| compound | symmetry | case | functional | remark | (+1/0) defect level above the top of the valence band [eV] |
|---|---|---|---|---|---|
| NaSrAs | P-62m, No. 189 | As vacancy | ML-DD-RSH-CAM | further charges may be stable | 1.75 |
| AgCuCdSiS4 | I-4 | In on Cd's site | ML-hybrid DFT (HSE06) | further charges may be stable | 1.79 |
| CaV2O6 | C2/m, No. 12 | antisite vanadium on the Ca sublattice | ML-hybrid DFT (HSE06) | further charges may be stable | 3.18 |
| WS2 | P6_3/mmc, No. 194 | Ni replacing W | ML-hybrid DFT (HSE06) | further charges may be stable | 0.04 |
| Ga3AlSb4 | P-43m, No. 215 | antisite Sb on the Al sublattice | ML-hybrid DFT (HSE06) | further charges may be stable | 0.88 |
| TiS3 | P2_1/m, No. 11 | F replacing S | ML-DD-RSH-CAM | further charges may be stable | 0.98 |
| Zr6Ti3Sn2O22 | Cmmm, No. 65 | O self-interstitial | ML-r²SCAN with HSE06 band edges | further charges may be stable | 0.95 |
| CaC2O4 | Pmna | F on O's site | ML-hybrid DFT (HSE06) | further charges may be stable | 2.80 |
| CdBeSe2 | Pna2_1, No. 33 | Zr replacing Cd | ML-hybrid DFT (HSE06) | further charges may be stable | 2.17 |
| Y2Ge2O7 | Fd-3m, No. 227 | F replacing O | ML-hybrid DFT (HSE06) | further charges may be stable | 5.08 |
| Na2HfO3 | R-3, No. 148 | Hf self-interstitial | ML-r²SCAN with HSE06 band edges | further charges may be stable | 5.41 |
| BaZn2(AsO4)2 | P2_1/c, No. 14 | antisite Ba on the Zn sublattice | ML-r²SCAN with HSE06 band edges | further charges may be stable | 1.17 |